Surrogate-model predictions

ML-estimated r2SCAN+rVV10 predicts that Pm-3m PdCu3(100) on I4/mmm NbGa3(001) has an interfacial work of separation of 4.08 J m⁻².

ML-estimated r2SCAN+rVV10 predicts that P4/mmm Ba₂Nb₅O₉(001) deposited on Fm3̄m TiC(100) has an interfacial work of separation of 2.76 J m⁻².

ML-estimated r2SCAN+rVV10 gives P63/mmc Ru(0001) on I4/mmm Ba2PbO4(110) (remark: this method failed a lab check: work of separation) an interfacial work of separation of 2.46 J m⁻².

ML-estimated r2SCAN+rVV10 predicts that Cmce Ba₅Sb₄(100) deposited on Fm3̄m BaSe(100) has an interfacial work of separation of 0.49 J m⁻².